These notes report only estimates from a machine-learned model of what the named methods would give, not calculations or measurements. Some random noise has been added.

For the interstitial-to-cluster binding energy of one Ru atom in an interstitial position trapped by the vacancy-centred InV cluster in diamond-cubic Ge (Fd-3m) (remark: all defects neutral), ML-HSE06 yields about 2.9 eV.
Modelling the GaSV complex in α-Ge (remark: all defects neutral) with ML-HSE06, one finds that the total binding energy is 2.7 eV.
Entry for the complex formed by a bismuth substitutional and a magnesium substitutional (Bi_Ge–Mg_Ge) in α-Ge: ML-HSE06 E_bind for neutral pair from neutral constituents (positive means attraction) = 1.6 eV.
Evaluating the binding energy (positive if they attract) (between neutral defects) for substitutional Au on the Ge site neighboring substitutional B on the Ge site in zinc-blende SiGe (ordered alloy) with ML-HSE06 gives 0.5 eV.
Our ML-HSE06 estimate of the interstitial detachment energy (cost of moving the added interstitial far from the cluster, all species neutral) for the complex formed when the Al interstitial joins a vacant site bordered by one C in substitutional positions in silicon-I is 6.4 eV.
The value we adopt for the ML-HSE06 association energy (neutral defects, isolated defects minus complex) of the Ta$_{\mathrm{i}}$–Ca$_{\mathrm{Si}}$ center in zinc blende Si$_{0.5}$Ge$_{0.5}$ (F-43m, ordered alloy structure) is 2.18 eV.
Going by ML-HSE06, the Eb (positive = bound) for neutral pair from neutral constituents for a complex of a substitutional Au impurity and a substitutional Cl impurity (Au(Ge)–Cl(Ge)) in diamond-cubic germanium (Fd-3m, #227) should be 1.6 eV.
Method: ML-HSE06; property: association energy for neutral pair from neutral constituents (isolated defects minus complex); structure: a complex of hafnium at the germanium position and the silver interstitial in zinc blende Si$_{0.5}$Ge$_{0.5}$ (#216, ordered alloy structure); value: 2.24 eV.
The entry for Na on Ge's site next to interstitial Fe in zinc-blende SiGe (F-43m, an ordered alloy) records the ML-HSE06 binding energy (positive if they attract) (between neutral defects) as about 2.7 eV.
Note on Re on Ge's site next to interstitial N in zinc-blende SiGe (F-43m, an ordered alloy): binding energy E<sub>b</sub> (positive if bound) for neutral pair from neutral constituents with ML-HSE06 is 1.8 eV.
When the Naᵢ–Pt_Si center in diamond cubic silicon (Fd3̄m) is treated with ML-HSE06, the binding energy (positive if bound) for neutral pair from neutral constituents is about 1.20 eV.
The binding energy (positive if they attract) (between neutral defects) for the Mg(Si)–Nb(i) pair in zincblende SiGe (F-43m, ordered mixed crystal), according to ML-HSE06, is about 1.9 eV.
Within ML-HSE06, the E_bind for neutral pair from neutral constituents (positive means attraction) for substitutional Cl adjacent to substitutional Li in diamond cubic Si (No. 227) comes to about 3.6 eV.
